Every entry in this file is a machine-learned estimate of what the listed functional would return, not a calculated or measured result. Some random noise has been added.

Based on ML-estimated HSE06, the pairing energy (isolated neutral defects minus neutral pair, positive if bound) for one B atom adsorbed on the sheet and an adsorbed B atom side by side in monolayer MoTe2 is estimated at -0.5 eV.
Note that the ML-estimated r2SCAN work of separation after relaxation for molybdenum disilicide-type MoSi2(001) coated with TiN(001), with 4.9 atoms/nm² of Cl at the boundary (remark: not checked against measurements) is 0.3 J/m².
The short answer is that the ML-estimated r2SCAN relaxed film-substrate work of separation for Ag(111) on Pd2Si(11-21) (Fe2P structure) with a sheet density of 4.7e14 C atoms per cm² where the two meet (remark: not checked against measurements) is about 1.5 J/m².
Within ML-estimated HSE06, the association energy (energy released on pairing, with all species neutral) for the first-neighbour pair formed by one Sc atom in an interstitial position and the Fe_C substitutional defect in diamond comes to 4.4 eV.
Question: For an extra Pt atom between lattice sites at the interface of alpha-FeSi2 on SiGe(001) (remark: an idealized interface), what is the segregation energy (best interface site versus semiconductor bulk, negative values favour pile-up) in ML-estimated r2SCAN? Answer: about -2.1 eV.
For a layer of K(110) on a substrate of TaN(110) (rock salt structure) with an amount of P equivalent to 0.33 ML sandwiched between them (remark: this method has passed no lab check, and failed one on pairs that react), we find the ML-estimated r2SCAN+rVV10 work of separation (relaxed, with the impurity staying on whichever surface gives the lower energy) to be 1.7 J/m².
Question: For the first-neighbour pair formed by the Ru-on-Ge substitution and Se at a site normally held by Si in SiGe, ordered as zinc blende (the real alloy is random), what is the complex binding energy (sum of the two neutral formation energies minus that of the neutral pair) in ML-estimated HSE06? Answer: 2.1 eV.
The ML-estimated HSE06 prediction for the neutral complex binding energy of substitutional vanadium on the Ge site next to a single Li atom replacing Si in SiGe is 2.67 eV.
With ML-estimated r2SCAN+rVV10, the work of separation after relaxation for the interface between Rh(111) and WO3(010) (monoclinic tungsten trioxide structure) containing 10.8 S atoms per square nanometre (remark: this method failed a lab check: a work of adhesion's change between two substrates) is 0.5 J/m².
Note on the Cl interstitial immediately neighbouring the Ru_i defect in ZrSiO4 (I41/amd): pair binding energy (neutral charge states, negative if unbound) with ML-estimated HSE06 is 4.7 eV.
Modelling Fe at an interstitial site in the interfacial region of amorphous Dy0.6Hf0.4O1.7/SiGe3(001) (remark: an idealized interface; a learned potential made the glass) with ML-estimated r2SCAN, one finds that the segregation energy (best interface site versus semiconductor bulk, negative values favour pile-up) is -4.51 eV.
For the pair dissociation energy (energy needed to split the neutral pair into isolated neutral defects) of an interstitial Co atom as a nearest neighbour of Mg on a host lattice site in Ge, ML-estimated HSE06 yields 1.7 eV.
ML-estimated HSE06 pair dissociation energy (energy needed to split the neutral pair into isolated neutral defects) for Cd at a site normally held by Si immediately neighbouring one Sn atom in place of a host Ge atom in SiGe (F-43m): 0.0 eV.
